These calculated values have been blurred a little, so none is exact.

Within the approximate DFT (r2SCAN) approximation, the upper bound on the 3D migration barrier for Ar_{i} diffusion in corundum alumina (net charge 0) (remark: The lowest form's or the saddle's largest moves, in the smaller cell and then in HSE06, add up to over 0.8 Å, so HSE06's value is less sure) takes the value 2.37 eV.
Approximate HSE06+SOC puts the conduction band lineup (second layer measured from the first layer) for the interface of Ge with Zn0.3125Mg0.6875S0.5Se0.5, coherently strained to (110)-oriented Ge (remark: this method failed a lab check: barrier for electrons) at about 0.31 eV.
The predicted conduction band lineup (film measured from the substrate) for the LaCuO2(11-20) [R-3m]/CdS(10-10) [P6_3mc] heterojunction, using approximate r2SCAN+rVV10 with HSE06 band edges, is about 1.7 eV.
In approximate hybrid DFT (HSE06), the binding energy Eb ((In_{Hf}–N_{O})^{2-} formed from In_{Hf}^{1-} + N_{O}^{1-}, positive if bound) associated with the In_{Hf}–N_{O} center in monoclinic hafnium oxide (P2_1/c) is about -0.2 eV.
Applied to Tl/ZnO(0001) (remark: this method failed its lab check), approximate r2SCAN with HSE06 band edges gives the Schottky barrier to the conduction band as -0.58 eV.
Approximate r2SCAN+rVV10 predicts the work of separation without relaxation for 1L-HfS2 supported on Pt3Sn(111) to be 0.38 J/m^2.
The predicted ΦBn shift for As for Ge in the film (site 4, with 4 Ti, 1 Ge and 2 Si as neighbours) at a contact of amorphous Ti0.62(Si,Ge)0.38 on Si0.5Ge0.5, sample 1, using approximate HSE06+SOC, is 0.0 eV.
Next is Si on C's site next to interstitial C in 4H-SiC (P63mc) (remark: Si_C–C_i(+2) has rearranged away from the named sites), where approximate hybrid DFT (HSE06) puts the metastable (3+/2+) thermodynamic transition level above the valence band edge at about 0.34 eV.
This section concerns the interface of SiGe (71.875% Ge) with Ge, coherently strained to (001)-oriented Si, whose conduction band lineup (second layer measured from the first layer) in approximate HSE06+SOC is 0.1 eV.
